Estimates, from a fitted model

# ML-estimated thermal conductivity λ [W/mK]; ML-estimated volume modulus [GPa]; ML-estimated mean atomic volume [Å³ per atom]
LiY0.9Lu0.1F4 is 4.9 82 11.91
SiAg3P7 is 1.6 72 19.04
Sm2Hf2Se7 is 0.8 67 24.7
CdSnSb2 is 3.4 47.9 33.9
BiBeLi (F-43m) is 9 48.9 18.66
Te4Sb2O11 (P21/c) is 2.3 38.3 15.17
AgSe3 (P-421m) is 0.48 28.2 24.8
CoO4Ta is 5.3 199 10.87
Zr0.8Hf0.2As1.59Se0.39 (P4/nmm) is 4.8 115 19.35
SbTe2 is 6.0 35.3 32.0
GaTa3Cl18 is 0.9 11.2 27.2
Mg2N0.92O0.08Cl is 6.0 85 14.15
AlO3.4S0.6Ta is 2.9 150 13.31
CoZrGe (F-43m) is 5.9 158 15.53
Zr0.61Hf0.39CoSb is 12 136 18.43
YPPd is 3.1 119 18.02